MgSb2Te exhibits an ML-estimated lattice thermal conductivity of 1.51 W m⁻¹ K⁻¹.
TiMnPd2 exhibits an ML-estimated lattice thermal conductivity of 6.1 W m⁻¹ K⁻¹.